This document contains no calculations or measurements, only machine-learned estimates of what each named method would give. Some random noise has been added.

Note that the ML-predicted r²SCAN interfacial segregation energy for the Al/SiGe(100) interface with tellurium on the Si sublattice (remark: an idealized interface) is -1.3 eV.
ML-predicted r²SCAN | the selenium-on-Si substitution at the interface between Pt (fcc) and Si(110) (remark: an idealized interface) | segregation energy per atom (most stable interface position minus a position inside the semiconductor) | -1.59 eV
If ML-predicted r2SCAN+rVV10 is used for Mo(110) bonded to La2SiO5(100) with titanium impurities at 8.6e14 cm⁻² in between (remark: this method failed a lab check: a work of adhesion's change between two substrates), the resulting impurity-modified work of separation is 1.6 J m-2.
In the case of a single scandium interstitial at the boundary between Si(111) and a film of Lu3Si5 (remark: an idealized interface), the segregation energy (minimum dopant energy over interface sites minus its energy within the semiconductor) from ML-predicted r²SCAN is about -0.5 eV.
The predicted relaxed work of adhesion for the Cd(0001)/B-terminated NbB2(0001) interface after the addition of carbon at a dose of 8.6e14 cm^-2 (remark: not checked against measurements), using ML-predicted r²SCAN, is about 0.4 J m-2.
What does ML-predicted r²SCAN give for the dopant segregation energy (best interface site relative to the semiconductor interior, negative if the interface is preferred) of Bi (arsenic type) on Ge(100) with carbon occupying one Ge site at the interface (remark: an idealized interface)? -0.07 eV.
Next is Pb(111) in contact with Ti-terminated Ti2AlC(0001) across an interface containing an amount of hydrogen equivalent to 0.86 ML (remark: not checked against measurements), where ML-predicted r²SCAN puts the work of separation (relaxed separated slabs minus the joined interface, per unit area, with the impurity on its preferred side) at about 1.3 J m-2.
The binding energy (positive if they attract) (between neutral defects) obtained with ML-predicted HSE for a nearest-neighbor N_i–As_O pair in magnesium oxide (#225) is 0.8 eV.
When RuAl(110) on TiC(001) with sulfur at a dose of 1.3e15 cm^-2 where the two meet (remark: not checked against measurements) is treated with ML-predicted r²SCAN, the work of separation (relaxed, with the impurity staying on whichever surface gives the lower energy) is 1.8 J m-2.
Method: ML-predicted r2SCAN+rVV10; property: work of separation; structure: Tl(0001)/V-terminated VB2(0001) with fluorine at a dose of 1.3e15 cm^-2 between film and substrate (remark: this method has passed no lab check, and failed one on pairs that react); value: 0.48 J m-2.
